ML estimates:

| Compound | Symmetry | System | Method | Remark | Result |
|---|---|---|---|---|---|
| monolayer antimonene on VN(100) | - | - | ML-r2SCAN+rVV10 | - | unrelaxed work of separation W_sep 0.56 J m-2 |
| SrGeTeO6 | P312 | Sc on Ge's site, in the growth that favours it most | ML-r2SCAN with HSE06 band edges | further charges may be stable | formation energy (EF = Eg/2) 1.29 eV |
| Pt2IrTi | P4/mmm, #123 | (110) facet | ML-r²SCAN | - | workfunction 4.63 eV |
| glassy aluminum tantalum oxide (Ta/(Al+Ta) = 0.47) | - | - | ML-r2SCAN+rVV10 | a learned potential made the glass | modulus of elasticity 114 GPa |
| ZrN(100) on ScPdSb(100) | - | - | ML-r2SCAN+rVV10 with HSE06 band edges | this method failed a lab check | n-type Schottky barrier height 0.34 eV |
| SnIn2K2CsSb3 | P21/m, #11 | - | ML-r2SCAN+rVV10 | - | unscreened plasma frequency 0.62 eV |
| Ag4Np2C6NCl13 | C2, #5 | - | ML-r2SCAN+rVV10 | - | electron effective mass 42 mₑ |
| AuSn2P | R3m | - | ML-r²SCAN | - | unscreened plasma frequency 6.13 eV |
| Cr2P3TeO12 | P-3, #147 | at a temperature of 300 K | ML-r2SCAN+U | - | phonon thermal conductivity of the isotopically pure crystal 4.4 W/m·K |
| In3N | P-4m2, #115 | - | ML-r²SCAN | - | unscreened plasma frequency 3.29 eV |
| ScFe6Sn6 | P6/mmm | - | ML-GGA-PBEsol | - | ρ(300 K) 107 μΩ·cm |
| FeZn2PdY4 | R-3m, #166 | - | ML-r²SCAN | - | K0 71 GPa |
| calcium triflate | R-3, #148 | F vacancy, Δμ at the growth limit of lowest defect ΔHf | ML-r2SCAN with HSE06 band edges | further charges may be stable | formation energy (EF = Eg/2) 1.64 eV |
| crystalline Au3AlC4/a-HfO2 stack | - | - | ML-r²SCAN | a learned potential made the glass; this method failed a lab check | effective work function 4.17 eV |
| Ag2ZnSiS4(010)/cubic ZrO2(111) heterointerface | - | - | ML-r2SCAN+rVV10 with HSE06 band edges | - | hole barrier from the film into the substrate 1.83 eV |
| interface of Ga0.75In0.25As with Al0.6875In0.3125P, (001) orientation, at the in-plane lattice constant of GaAs | - | - | ML-HSE06+SOC | this method failed a lab check | electron barrier from the first layer into the second layer 0.24 eV |